an ML model of a dielectric-dependent hybrid + spin-orbit coupling predicts that the interface of LaAl₀.₇₅Sc₀.₂₅O₃ with Ba₀.₅Pb₀.₅TiO₃ on a (001) KTaO₃ substrate (remark: this method failed a lab check) has an Ev(first layer) - Ev(second layer) of -0.86 eV. an ML model of a dielectric-dependent hybrid + spin-orbit coupling predicts that the interface of SrGeO₃ with LaGaO₃ on a (001) SrHf₀.₅Ge₀.₅O₃ substrate (remark: this method failed a lab check) has an Ev(first layer) - Ev(second layer) of 0.17 eV. an ML model of a dielectric-dependent hybrid + spin-orbit coupling predicts that LaInO3/Ba0.5Ca0.5Zr0.25Hf0.75O3 on SrZr0.25Sn0.75O3(001) (remark: this method failed a lab check) has an Ev(first layer) - Ev(second layer) of 0.71 eV. an ML model of a dielectric-dependent hybrid + spin-orbit coupling gives the interface of K₀.₅Na₀.₅TaO₃ with BaHf₀.₇₅Ge₀.₂₅O₃ on a (001) NaNbO₃ substrate (remark: this method failed a lab check) an Ev(first layer) - Ev(second layer) of -0.13 eV. an ML model of a dielectric-dependent hybrid + spin-orbit coupling predicts that the interface of PbZr₀.₂₅Ti₀.₇₅O₃ with SrZrO₃ on a (001) BaSnO₃ substrate (remark: this method failed a lab check) has an Ev(first layer) - Ev(second layer) of 1.34 eV. an ML model of a dielectric-dependent hybrid + spin-orbit coupling predicts that SrZr0.25Hf0.75O3/SrSnO3 on KNbO3(001) (remark: this method failed a lab check) has an Ev(first layer) - Ev(second layer) of 0.22 eV. an ML model of a dielectric-dependent hybrid + spin-orbit coupling gives PbHf0.25Ti0.75O3/AgNbO3 on La0.5Bi0.5InO3(001) (remark: this method failed a lab check) an Ev(first layer) - Ev(second layer) of 0.12 eV. an ML model of a dielectric-dependent hybrid + spin-orbit coupling gives the interface of β-(Al₀.₆₂₅Ga₀.₃₇₅)₂O₃ with β-AlInO₃ on a (2̄01) β-Al₀.₅In₀.₂₅Ga₁.₂₅O₃ substrate (remark: this method failed a lab check) an Ev(first layer) - Ev(second layer) of -0.57 eV.